{"compound": "Mg3CdZn2Te6", "space_group": "Cm", "method": "ML-HSE", "estimated VBM–CBM gap [eV]": 2.6}
{"compound": "Na3PtSc3O8", "space_group": "R-3m, #166", "method": "ML-HSE", "estimated VBM–CBM gap [eV]": 3.9}
{"compound": "KMgYTe3", "space_group": "P21/c", "method": "ML-DD-r2SCANH with spin-orbit coupling", "estimated VBM–CBM gap [eV]": 2.7}
{"compound": "KTl7U2O10", "space_group": "Cm", "method": "ML-GW (G0W0 from r2SCAN)", "estimated VBM–CBM gap [eV]": 3.1}
{"compound": "Bi8VTa7O32", "space_group": "P-1, #2", "method": "ML-G0W0 with spin-orbit coupling", "estimated VBM–CBM gap [eV]": 3.6}
{"compound": "Mg3Cr2CoO8", "space_group": "P-42m, #111", "method": "ML-HSE", "estimated VBM–CBM gap [eV]": 1.6}
{"compound": "CrNbSe4S", "space_group": "Cmmm, #65", "method": "ML-HSE", "estimated VBM–CBM gap [eV]": 0.0}
{"compound": "K2Li2P2O7", "space_group": "C2/c", "method": "ML-HSE", "estimated VBM–CBM gap [eV]": 7.1}
{"compound": "Hg3Gd2S6", "space_group": "R3", "method": "ML-HSE", "estimated VBM–CBM gap [eV]": 2.4}
{"compound": "Be6VCr2B7O21", "space_group": "P2_1/c, #14", "method": "ML-DD-r2SCANH with spin-orbit coupling", "estimated VBM–CBM gap [eV]": 4.5}
{"compound": "LaNi2SnAs", "space_group": "P4/nmm, #129", "method": "ML-HSE", "estimated VBM–CBM gap [eV]": 0.0}
{"compound": "ScMoO4Br", "space_group": "C2/m, #12", "method": "ML-HSE", "estimated VBM–CBM gap [eV]": 2.9}